Machine-learning estimates, not calculations

formula  case  theory  binding energy (attraction positive) for Fe_Zr(+1) + K_i(+1) → Fe_Zr–K_i(+2) [eV]
monoclinic ZrO2  extra K atom between lattice sites in the first coordination shell of Fe on the Zr sublattice  surrogate HSE06  0.14